Crystal	Space group	Functional	Valence-band spin splitting [meV]
C16H14Bi2O4	Cm	ML-r2SCAN with spin–orbit coupling	4.67
LiMgSc$_3$In$_4$N$_8$	P2$_1$/c, No. 14	ML-r2SCAN with spin–orbit coupling	0.00
C$_{11}$H$_{13}$ClO$_2$Se	Cc, No. 9	ML-r2SCAN with spin–orbit coupling	1.17
YTeI$_2$	Ama2, No. 40	ML-r2SCAN with spin–orbit coupling	4.85